Surrogate-model predictions for real and hypothetical materials.

ML-r2SCAN with HSE06 band edges gives a germanium-on-phosphorus antisite defect in chalcopyrite magnesium germanium phosphide (remark: further charges may be stable) an ε(+/0) − E$_v$ of 0.34 eV.
ML-r²SCAN gives RaRbPO$_4$ (space group Pna2$_1$) an effective mass of electrons of 0.44 m_0.
ML-r²SCAN predicts that Pt$_2$BaGe (space group Pnma) has a room-temperature resistivity of 63 μΩ-cm.
ML-r²SCAN gives the (1 1 2) surface of Ir$_4$Ni$_2$Hf$_2$B (space group I4/mmm) a work function φ of 4.74 eV.